At the ML-r2SCAN+rVV10 with HSE06 band edges level, the c-BN(100)/cubic CdTe(110) interface shows a VBO (BN − CdTe) of -1.33 eV.
At the ML-r2SCAN+rVV10 with HSE06 band edges level, Ce(001)/rutile-type TiO2(101) shows an electron injection barrier of 0.31 eV.
According to ML-r2SCAN meta-GGA, Ba and Al on each other's sites in Ba3Al3N5 (P213) (charge: 0) has an energy cost of swapping two nearby atoms of 3.81 eV.
According to an ML model of a learned potential, amorphous Al45Mg40Sc15 oxide has a volumetric mass density of 3.07 g/cm3.
At the ML-DD-RSH-CAM level, a lithium dopant on a strontium site (LiSr) in SrHgPH (P4/nmm, #129) (remark: further charges may be stable) shows an E(-/0) - E_VBM of 0.00 eV.
According to ML-r2SCAN on a learned potential's paths, vacancy-mediated palladium self-diffusion in LaPd2 (Fddd, #70) (path: the easiest) has a diffusion energy barrier of 0.67 eV.
According to ML-r2SCAN meta-GGA, a (010)-oriented Sc3CrC3 surface (Cmcm, #63) has an electron work function of 3.43 eV.
At the ML-r2SCAN+rVV10 level, orthorhombic NiSi(011) on a tetragonal CuBSe2(110) substrate (remark: this method failed a lab check) shows a work of separation W_sep of 1.18 J m-2.
According to ML-r2SCAN meta-GGA, IrGa2 (C2/m, #12) has an electron-phonon resistivity at 300 K of 27.9 uOhm cm.
According to ML-r2SCAN+rVV10, a (01-2)-oriented Mg3Br2 surface (P1, #1) has a specific surface energy of 0.29 J m-2.
According to ML-r2SCAN+rVV10, tetragonal CsAgO(110) on a monoclinic Ta2O5(100) substrate (remark: this method failed a lab check) has a work of separation W_sep of 0.79 J m-2.
According to ML-HSE06 hybrid DFT, O on N's site in SiN2 (Pa-3) (remark: further charges may be stable) has an E(0/+) - E_VBM of 1.70 eV.
According to ML-r2SCAN on a learned potential's paths, vacancy-mediated sulfur self-diffusion in manganous sulfide (Fm-3m, #225) (ion charge: -2, path: the easiest) has a diffusion energy barrier of 1.55 eV.
According to ML-r2SCAN+rVV10, the ZrC(100)–1L-ZrNCl interface has a work of adhesion W_adh for rigid separation of 0.52 J m-2.
At the ML-RPBE level, the (1-11) surface of CoPd7Si8 (P-1) shows an energy of adsorption of CO (GGA-RPBE) of -0.81 eV.
According to ML-r2SCAN+rVV10, NiAl(110)/Ta2O5(111) (remark: this method failed a lab check) has a work of separation W_sep of 0.91 J m-2.
According to ML-r2SCAN meta-GGA, Fe and Co on each other's sites in Mn2FeCo (F-43m) (charge: 0) has an energy cost of swapping two nearby atoms of -0.16 eV.
According to ML-r2SCAN+U, the Bi_Mg + Mg_Bi antisite pair in BiMg2BV2O10 (P21/m, #11) (charge: 0) has an energy cost of swapping two nearby atoms of 1.63 eV.
According to ML-HSE06 hybrid DFT, an antimony dopant on a germanium site (SbGe) in Ca2Ge3O8 (C2/m, #12) (remark: further charges may be stable) has an E(-/0) - E_VBM of 4.36 eV.
According to ML-r2SCAN+rVV10, SnSO4 (Pnma) has a CBM effective mass of 1.06 m₀.
At the ML-r2SCAN+rVV10 level, bilayer HfTiSe4 (remark: this method failed a lab check) shows an ideal work of separation of 0.306 J m-2.
At the ML-r2SCAN meta-GGA level, Al and Zr on each other's sites in Zr3AlN (Pm-3m) (charge: 0) shows an energy cost of swapping two nearby atoms of 1.72 eV.
According to an ML model of an optimally tuned hybrid with spin-orbit coupling, strontium metaniobate (P-31m, #162) has a predicted band gap of 5.95 eV.
According to ML-r2SCAN with HSE06's shift, melt-quenched amorphous AlTe (atomic ratio Al:Te = 6:94) (remark: a learned potential made the glass; this method failed a lab check) has a predicted E_Tauc of 0.53 eV.